Neither calculated nor measured, every value below is a machine-learned model's estimate of what the named method would find. Some random noise has been added.

Using ML-predicted r2SCAN+rVV10, we find that the relaxed work of separation (impurity left on the energetically preferred surface) for iridium(111) in contact with sodium oxide (111) across an interface containing fluorine at 2/3 monolayer coverage (remark: this method failed a lab check: a work of adhesion's change between two substrates) is 1.26 J/m^2.
Question: For silver(001)/corundum-type indium oxide (0001) with 0.80 ML of magnesium between film and substrate (remark: not checked against measurements), what is the interfacial work of separation in ML-predicted DFT (r2SCAN)? Answer: 1.25 J/m^2.
We report the ML-predicted hybrid DFT (HSE06) E<sub>bind</sub> (neutral defects, positive = bound) for the Mn<sub>i</sub>–As<sub>N</sub> center in aluminium nitride (AlN) as 1.3 eV.
For a system consisting of the O_i-Mg_Ge complex in diamond-cubic Ge (#227), the ML-predicted hybrid DFT (HSE06) E_bind (neutral pair from neutral constituents, isolated defects minus complex) is 1.7 eV.
The dopant segregation energy (positive if the dopant prefers the semiconductor interior to every interface site) obtained with ML-predicted DFT (r2SCAN) for the sulfur-on-Si substitution at the junction of a-La2O3 and silicon(001) (remark: an idealized interface; a learned potential made the glass) is -0.4 eV.
For cobalt(0001) on quartz-type silica(0001) with 13.0 hydrogen atoms per square nanometre between them (remark: this method failed a lab check: a work of adhesion's change between two substrates), the ML-predicted r2SCAN+rVV10 relaxed separation energy per unit area is about 0.2 J/m^2.
The ML-predicted r2SCAN+rVV10 value of the relaxed adhesion energy (work per area to split the interface, minimized over which surface keeps the impurity) for the interface between tungsten(110) and iridium oxide (100) containing fluorine at 0.42 monolayer coverage (remark: this method has passed no lab check, and failed one on pairs that react) is 3.4 J/m^2.
With ML-predicted hybrid DFT (HSE06), the E_bind (energy cost of separating the pair) for neutral defects for interstitial Ni adjacent to Li on the Ge site in zinc blende SiGe (compositionally ordered alloy) is about 3.4 eV.
